Neural-network predictions for real and hypothetical materials (not simulated directly)

ML-HSE gives the Rb2O(331) surface in Fm-3m (from the bulk band edges) an electron affinity of -0.18 eV.

ML-HSE gives the Hf4Br3N4Cl(01-12) surface in R-3m (from the bulk band edges) an electron affinity of 3.86 eV.

ML-HSE predicts that the URaO4(010) surface in Pbcm (from the bulk band edges) has an electron affinity of 1.70 eV.

ML-r2SCAN+rVV10 predicts that the (010) surface of C2H4O6As2Sn2 in P21/c (from the bulk band edges) has an electron affinity of 2.08 eV.

ML-HSE predicts that the (110) surface of BaPdPt2O6 in Cmmm (from the bulk band edges) has an electron affinity of 3.50 eV.

ML-HSE predicts that the Au4PtCa5O9(100) surface in P2/m (from the bulk band edges) has an electron affinity of 2.43 eV.

ML-r2SCAN+rVV10 gives the TiMn2S6(0001) surface in P-3m1 (from the bulk band edges) an electron affinity of 5.78 eV.

ML-r²SCAN predicts that the ordered Hf0.875Ti0.125O2(101) surface in P4_2/nbc (from the bulk band edges) has an electron affinity of 3.66 eV.

ML-r2SCAN+rVV10 gives the SnNS(001) surface in C2/m (from the bulk band edges) an electron affinity of 3.57 eV.

ML-HSE predicts that the SBr2O6(001) surface in C2/c (from the bulk band edges) has an electron affinity of 5.06 eV.

ML-r2SCAN+rVV10 predicts that the Au2BaSiTe4(010) surface in I222 (from the bulk band edges) has an electron affinity of 4.57 eV.

ML-r²SCAN gives the SrGeAs2O8(100) surface in C2/m (from the bulk band edges) an electron affinity of 5.58 eV.

ML-r2SCAN+rVV10 gives the (010) surface of K2ZnI4 in P21/m (from the bulk band edges) an electron affinity of 2.58 eV.

ML-r2SCAN+U gives the FeZnF5(10-2) surface in P2_1/c (from the bulk band edges) an electron affinity of 5.95 eV.

ML-HSE gives the InSnTe(013) surface in Pnma (from the bulk band edges) an electron affinity of 4.16 eV.

ML-r2SCAN+U gives the (001) surface of Ni2FeO2(LuO3) in Pbam (from the bulk band edges) an electron affinity of 3.51 eV.

ML-HSE gives the (001) surface of Bi3CrSe6 in P21/m (from the bulk band edges) an electron affinity of 4.47 eV.

ML-r²SCAN gives the BiSiSbO6(10-10) surface in P-31c (from the bulk band edges) an electron affinity of 3.32 eV.

ML-HSE predicts that the SiZr3O8(001) surface in I-42m (from the bulk band edges) has an electron affinity of 3.15 eV.

ML-r²SCAN predicts that the RhNaO2(0001) surface in R-3m (from the bulk band edges) has an electron affinity of 0.08 eV.

ML-r²SCAN gives the Ta2CdCa3O9(01-12) surface in P-3m1 (from the bulk band edges) an electron affinity of 2.18 eV.

ML-r2SCAN+rVV10 gives the Ag14Ga16InSe11O21(100) surface in C2/c (from the bulk band edges) an electron affinity of 4.81 eV.

ML-r²SCAN predicts that the Pb2O2F2(110) surface in C2/m (from the bulk band edges) has an electron affinity of 3.96 eV.

ML-r²SCAN predicts that the Tb4Ba3O9(0001) surface in R-3m (from the bulk band edges) (remark: 4f levels left out) has an electron affinity of -1.41 eV.

ML-r2SCAN+rVV10 predicts that the Ca2SbBr(110) surface in Cmce (from the bulk band edges) has an electron affinity of 2.30 eV.

ML-r²SCAN predicts that the (100) surface of Rb2Ca2(SO4)3 in P213 (from the bulk band edges) has an electron affinity of 0.74 eV.

ML-r2SCAN+rVV10 predicts that the (10-11) surface of CsYCdBr6 in P312 (from the bulk band edges) has an electron affinity of 3.36 eV.

ML-HSE predicts that the GaCuCoV(310) surface in F-43m (from the bulk band edges) has an electron affinity of 3.86 eV.

ML-HSE gives the Zn6SrAs2O12(122) surface in Pmm2 (from the bulk band edges) an electron affinity of 3.68 eV.

ML-HSE predicts that the ZnLiNaP2O7(110) surface in Pmc2_1 (from the bulk band edges) has an electron affinity of 1.75 eV.

ML-HSE gives the GaZn2LiSe4(110) surface in I-42m (from the bulk band edges) an electron affinity of 3.71 eV.

ML-r²SCAN gives the CaSnNb2O8(11-2) surface in C2/m (from the bulk band edges) an electron affinity of 3.81 eV.